Estimates, from a fitted model

# ML-estimated formation enthalpy [eV/atom]; ML-estimated thermal conductivity [W m⁻¹ K⁻¹]; ML-estimated bulk modulus B [gigapascals]
NaH2BrO is -1.36 1.41 20.8
NaTi2Fe is -0.02 18.6 53
Li3HfInF10 is -3.37 2.09 67
Rb5TlO4 is -1.27 1.19 33.0
GdFePd2O7 is -1.54 3.95 179
Gd6Ge4O17 is -3.08 2.91 110
Ti2Si is -0.72 30.7 141
ScTe4Sb is -0.63 2.10 31.7